The numbers that follow are not calculations or measurements: all are machine-learned estimates of what the specified method would give. Some random noise has been added.

Question: For the 1NN complex of N at a site normally held by S with a vacancy on the Mo sublattice in single-layer molybdenum disulfide, what is the pair binding energy (neutral charge states, negative if unbound) in ML-HSE06 hybrid DFT? Answer: 1.5 eV.
The ML-HSE06 hybrid DFT association energy (neutral defects, energy cost of separating the pair) for the Ca-Pd pair (Ca_{Al}–Pd_{i}) in theta-alumina is 4.86 eV.
The ML-HSE06 hybrid DFT prediction for the Eb for neutral defects (isolated defects minus complex) of interstitial B next to interstitial Zr in zinc-blende GaSb (F-43m) is 1.9 eV.
Within the ML-HSE06 hybrid DFT approximation, the pair binding energy (energy cost of separating the pair) for neutral defects for an Al–Cu defect pair (Alᵢ–Cuᵢ) in ZnTe takes the value 0.77 eV.
Density functional theory with ML-HSE06 hybrid DFT puts the pairing energy (positive = bound) for neutral pair from neutral constituents for a pair made of a copper-for-tungsten substitution and a manganese-for-tungsten substitution (Cu<sub>W</sub>–Mn<sub>W</sub>) in 2H-WS<sub>2</sub> at about 0.7 eV.
For the complex formed by Te substituting for O and the Cl interstitial in tetragonal tin monoxide, ML-HSE06 hybrid DFT gives the Eb for neutral pair from neutral constituents (> 0 is attractive) as -0.10 eV.
Result for Si on O's site next to interstitial Cl in wurtzite BeO (P63mc), ML-HSE06 hybrid DFT level, binding energy of the complex (positive means attraction) for neutral defects: about 5.8 eV.
The entry for Ca on B's site next to Ni on B's site in BN (F-43m) records the ML-HSE06 hybrid DFT binding energy Eb (positive = bound) for neutral pair from neutral constituents as 0.1 eV.
Question: For the Alᵢ–C_As pair in zinc-blende boron arsenide, what is the pairing energy (neutral defects, positive if bound) in ML-HSE06 hybrid DFT? Answer: 1.93 eV.
For reference, the ML-HSE06 hybrid DFT binding energy (positive if they attract) (between neutral defects) for the vacancy–Te complex (VTi–TeO) in anatase TiO₂ (I4₁/amd, tetragonal) is 6.9 eV.
